Crystal; Functional; Remark; Schottky barrier height for electrons [eV]
tetragonal TaO₂(100) on top of tetragonal Ga₂Te₅(101); ML-r²SCAN+rVV10 with HSE06 band edges; this method failed a lab check; 0.48